# Neural-network predictions for known or invented materials (not calculations)

[ML-r²SCAN] Sn2MgS (R-3m): solar absorptance α_s (opaque) = 42.2 %
[ML-r²SCAN] Ag5ZnAl6 (Cmmm): solar absorptance α_s (opaque) = 18.5 %
[ML-r²SCAN] RuRhPt2 (Pm): solar absorptance α_s (opaque) = 19.3 %
[ML-r²SCAN] Nb8AlP3 (R-3): solar absorptance α_s (opaque) = 40.7 %
[ML-r²SCAN] TiBeWC (P-3): solar absorptance α_s (opaque) = 44.4 %
[ML-r²SCAN] La5Ge3N (P6_3/mcm): solar absorptance α_s (opaque) = 54.6 %
[ML-r²SCAN] HfSb4Mn5 (P4/mmm): solar absorptance α_s (opaque) = 43.6 %
[ML-r²SCAN] Ti4NIr (P4/mmm): solar absorptance α_s (opaque) = 43.6 %
[ML-r²SCAN] GdSc3Zn2CdNi2 (P-62m): solar absorptance α_s (opaque) = 40.2 %
[ML-r²SCAN] Y4Mg3Ir (R-3m): solar absorptance α_s (opaque) = 43.8 %
[ML-r²SCAN] ScMgIr6 (P4/mmm): solar absorptance α_s (opaque) = 28.9 %
[ML-r²SCAN] GaV3C4 (Pm-3m): solar absorptance α_s (opaque) = 43.9 %
[ML-r²SCAN] CsMg2Al (C222_1): solar absorptance α_s (opaque) = 42.5 %
[ML-r²SCAN] LaIn2PdRh (P-6m2): solar absorptance α_s (opaque) = 40.1 %
[ML-r²SCAN] HfPtCuGa (F-43m): solar absorptance α_s (opaque) = 47.3 %
[ML-r²SCAN] La10Cr2Ge3P15Ru20 (P-6m2): solar absorptance α_s (opaque) = 48.4 %